Compound; Symmetry; Functional; Vibrational free energy at 200 K [meV per atom]
Ac(HF)(BF4)2F; P21/m; ML-r2SCAN; 75
monoclinic CaO6Si2Zn; C2/c; ML-r2SCAN; 77
orthorhombic indium oxide fluoride; Pnma; ML-r2SCAN; 42
tetragonal BeCu; P4/mmm; ML-r2SCAN; 47
orthorhombic HLa2LiO3; Immm; ML-r2SCAN; 59
monoclinic Ba8O17Sb4; Cm; ML-r2SCAN; 32
orthorhombic AlAs3Ca3; Pnma; ML-r2SCAN; 10
monoclinic F7MnY; P21/c; ML-r2SCAN+U; 45
NaAgZnI4; I-4; ML-r2SCAN+U+rVV10; -32
orthorhombic CuInO3; Ama2; ML-r2SCAN; 56
monoclinic ordered ZnSnAs0.5P1.5; C2; ML-r2SCAN; 16
orthorhombic Li2O5SrU; Cmmm; ML-r2SCAN+U; 48